Li2MgZnP2 (space group I-42d)
functional: ML-r²SCAN
static εr: 13.8

Ca2AgO3 (space group C2/c)
functional: ML-r²SCAN
static εr: 20.0

GePr2Br2 (space group P-3m1)
functional: ML-HSEsol
static εr: 23.1

SeGa4Al7Nb3O24 (space group P-1)
functional: ML-r²SCAN
static εr: 15.9